Surrogate-model predictions

| Compound | Method | Remark | Work of separation [J m⁻²] |
|---|---|---|---|
| P63/mmc Dy(10-10) on C2/c Cu6Sn5(001) | ML-estimated r²SCAN+rVV10 | - | 2.9 |
| L12 VIr3(100) deposited on monoclinic AlNbO4(20-1) | ML-estimated r²SCAN+rVV10 | this method failed a lab check: work of separation | 1.3 |
| tetragonal Sn(110) deposited on cubic Ni3Ge(111) | ML-estimated r²SCAN+rVV10 | - | 2.5 |
| hexagonal TiB2(10-11) deposited on monoclinic CuAl(001) | ML-estimated r²SCAN+rVV10 | - | 2.7 |
| D022 NbGa3(101) deposited on monoclinic MoO2(10-1) | ML-estimated r²SCAN+rVV10 | - | 2.5 |
| rhombohedral Pt2Te3(0001) deposited on hexagonal Zr5Ge3(0001) | ML-estimated r²SCAN+rVV10 | - | 1.9 |
| tetragonal PtS(101) deposited on cubic Y2Ti2O7(100) | ML-estimated r²SCAN+rVV10 | - | 1.3 |
| orthorhombic Sr2In2O5(100) deposited on tetragonal Ba3In2O6(001) | ML-estimated r²SCAN+rVV10 | - | 1.3 |
| cubic Si(111) deposited on cubic K2PdCl6(111) | ML-estimated r²SCAN+rVV10 | - | 1.6 |
| scheelite-type CaZnF4(112) deposited on rhombohedral RbDyO2(10-14) | ML-estimated r²SCAN+rVV10 | - | 0.9 |
| orthorhombic GeS(100) deposited on chalcopyrite CuAlTe2(001) | ML-estimated r²SCAN+rVV10 | - | 0.3 |
| orthorhombic CaAg(001) deposited on rhombohedral Ca2AsI(0001) | ML-estimated r²SCAN+rVV10 | this method failed a lab check: work of separation | 0.4 |
| cubic LaZn(110) deposited on orthorhombic Sr3P4(100) | ML-estimated r²SCAN+rVV10 | this method failed a lab check: work of separation | 1.5 |
| cubic ScAl3(110) deposited on cubic SrF2(110) | ML-estimated r²SCAN+rVV10 | this method failed a lab check: work of separation | 1 |
| C15 YRh2(111) deposited on C15 NdPt2(111) | ML-estimated r²SCAN+rVV10 | - | 4.3 |
| P-31m CdAs2O6(10-10) on I-42d SiO2(001) | ML-estimated r²SCAN+rVV10 | - | 2.8 |
| hexagonal Zr(0001) deposited on hexagonal Nb2AlC(0001) | ML-estimated r²SCAN+rVV10 | - | 4.8 |
| rhombohedral MgTiO3(0001) deposited on rhombohedral AlF3(10-11) | ML-estimated r²SCAN+rVV10 | - | 0.7 |
| P63/mmc Ru(0001) on R-3m TlBiS2(0001) | ML-estimated r²SCAN+rVV10 | this method failed a lab check: work of separation | 1 |
| hexagonal Pd2Si(10-10) deposited on trigonal MgI2(0001) | ML-estimated r²SCAN+rVV10 | this method failed a lab check: work of separation | 0.4 |
| hexagonal Pm(0001) deposited on hexagonal TaB2(10-12) | ML-estimated r²SCAN+rVV10 | - | 3.4 |
| hexagonal Tm(10-10) deposited on PbFCl-type LaSF(101) | ML-estimated r²SCAN+rVV10 | this method failed a lab check: work of separation | 2.2 |
| orthorhombic Ag2SO4(011) deposited on cubic PbS(110) | ML-estimated r²SCAN+rVV10 | - | 1.1 |
| fcc Ni(100) deposited on B2 HoRh(110) | ML-estimated r²SCAN+rVV10 | - | 3.6 |